ML-r2SCAN meta-GGA predicts that a Mg6Zn5Hf(101) slab in Immm, #71 has a work function Φ of 3.8 eV.
ML-DFT (PBEsol) predicts that Pb3Cu in I4/mmm, #139 has a resistivity ρ at 300 K of 27 micro-ohm cm.
ML-r2SCAN meta-GGA predicts that In2La2BaO7 in P42/mnm, #136 (remark: without LO-TO splitting) has a highest phonon wavenumber at q = 0 (without LO–TO splitting) of 670 cm-1.
ML-r2SCAN meta-GGA predicts that a dilute Al solute in Sr in P63/mmc has a dissolution energy from the elemental solute of 0.1 eV.
ML-r2SCAN+rVV10 gives Si26.8Ca14.4O39.9N18.8 glass (remark: a learned potential made the glass) a per-atom formation energy of -2.5 eV/atom.
ML-r2SCAN+rVV10 gives the Cu (001)/rhombohedral MoB2-type MoB2 (10−14) interface (remark: this method failed a lab check) a W_sep of 3.3 J/m^2.
ML-HSE06 hybrid DFT predicts that RuSe2F12 in Fdd2, #43 has an estimated Eg of 2.8 eV.
ML-r2SCAN meta-GGA gives Ta in Ni at 750 K a free energy of solute segregation to grain boundaries of -0.5 eV.